Estimates for ideal, clean interfaces

[ML-r2SCAN+rVV10] N-terminated ditantalum nitride (0001)–ruthenium aluminide (110) interface (remark: this method has passed no lab check, and failed one on pairs that react): W_sep = 2.86 J m⁻²
[ML-r2SCAN+rVV10] P-3m1 HfTe2(0001) on P4/mmm TiAl(110): W_sep = 0.92 J m⁻²
[ML-r2SCAN+rVV10] cubic indium phosphide (111)A on trigonal neodymium oxysulfide (0001): W_sep = 1.02 J m⁻²
[ML-r2SCAN+rVV10] Pt(001) on TaN(11−20) (ε-TaN structure) (remark: this method has passed no lab check, and failed one on pairs that react): W_sep = 2.48 J m⁻²
[ML-r2SCAN+rVV10] I4/mcm Ta2Si(211) on Imma BaAg2(011): W_sep = 1.74 J m⁻²
[ML-r2SCAN+rVV10] B-terminated ditungsten boride (001)–platinum(001) interface (remark: this method has passed no lab check, and failed one on pairs that react): W_sep = 4.87 J m⁻²
[ML-r2SCAN+rVV10] marcasite-type nickel diantimonide (010) on tetragonal Mo3B2(100): W_sep = 2.84 J m⁻²
[ML-r2SCAN+rVV10] C15 YNi2(111) on MoSi2-type TaNi2(001): W_sep = 3.59 J m⁻²
[ML-r2SCAN+rVV10] P4mm BaTiO3(210) on R-3m Sr2NBr(10-14): W_sep = 2.12 J m⁻²
[ML-r2SCAN+rVV10] P63mc ZnS(0001)B on R-3m TlSbTe2(0001): W_sep = 0.26 J m⁻²
[ML-r2SCAN+rVV10] hexagonal dihafnium sulfide (10-10) on fluorite calcium fluoride (111) (remark: this method failed a lab check: work of separation): W_sep = 0.75 J m⁻²
[ML-r2SCAN+rVV10] γ′-Cu3Al(100) on tetragonal CoPt(100): W_sep = 3.65 J m⁻²
[ML-r2SCAN+rVV10] rutile-structured silica(110)–sodium(110) interface (remark: this method failed a lab check: a work of adhesion's change between two substrates): W_sep = 0.97 J m⁻²
[ML-r2SCAN+rVV10] hexagonal niobium disilicide (0001) on hexagonal ruthenium(10-10): W_sep = 5.49 J m⁻²
[ML-r2SCAN+rVV10] monoclinic CuAl(10-1) on hexagonal cadmium sulfide (10-10) (remark: this method failed a lab check: work of separation): W_sep = 1.1 J m⁻²
[ML-r2SCAN+rVV10] xenotime terbium phosphate (100) on monoclinic calcium titanium silicate (100): W_sep = 0.88 J m⁻²